Estimates, from a fitted model

Columns: ML-estimated room-temperature thermal conductivity [W/(m K)]; ML-estimated Debye temperature [K]; ML-estimated atomic volume [Å³]; ML-estimated highest optical phonon frequency [cm⁻¹]; ML-estimated bulk modulus B [GPa]
La6MgSe14Sn2 | 0.67 222 27 270 50
La3Fe5O12 | 4.3 460 12.9 730 140
HfZnAs [F-43m, no. 216] | 9 297 17.8 250 110
SrAg2SnSe4 | 0.49 164 27 240 37
CaPt | 90 230 21 160 90
RbCeNb6S20Pd3 | 2.0 236 22 460 39
Na3GaN2 | 4.8 432 14.4 590 59
chalcopyrite magnesium germanium arsenide | 8 296 24 310 63
Mg2Ga4Cu3Mo2O17 | 2.4 427 12.3 890 100
BiMnS3 | 1.2 223 22 320 44
magnesium germanium phosphide (MgGeP2) | 21 400 22 400 71
Sr4GeSeS5 | 0.9 271 26 390 45
Cs4CuTeO6 [C2/m] | 1.1 195 22 710 34
SrAg2S2 [I4/mmm, no. 139] | 1.1 233 22 250 57
EuZnS2 | 1.9 273 23 290 57
H4O6SSr | 1.0 344 10.7 2900 41
Ce2Mn3Si5 | 3.8 416 16.6 440 110
La2CrN4 | 5.1 384 14.7 880 130
Sn7Se3S7 | 1.0 202 25 290 30
germanium monoxide (GeO) | 6.4 380 15.0 570 40
La2TeO5 | 1.9 312 16.7 730 80
Ba4DyB3O10 | 1.5 335 15.2 1300 76
LiHoS2 | 2.9 312 20 320 52
Mn3Sn2Te6 | 1.2 151 29 200 28